Surrogate-model predictions

[ML-r²SCAN+rVV10] Pm-3m LuMg(100) on Pnma YF3(010) (remark: this method failed a lab check: work of separation): work of separation = 1.02 J/m²